Surrogate-model predictions

| compound | symmetry | case | theory | migration barrier [eV] |
|---|---|---|---|---|
| SiC | P63mc | migration of the N_Si–V_Si pair, 4H, q=-1 | ML-DFT-HSE06 | 6.72 |